ML-DFT-r2SCAN predicts that a neutral V_N center in monoclinic Mg₅NpN₅ [C2/m] (N-rich chemical potentials) has a ΔE_f of 2.34 eV. ML-DFT-r2SCAN predicts that a neutral V_Te center in hexagonal Sn₂TaNbTe₄ [P6̄m2] (Te-rich chemical potentials) has a ΔE_f of 2.50 eV.